These calculated values have been blurred a little, so none is exact

{"compound": "beta-Si3N4", "space_group": "P63/m", "system": "vacancy of N next to a vacancy of Si", "method": "approximate DFT-HSE06", "trap level Et − Ev (0/+) [eV]": 1.04}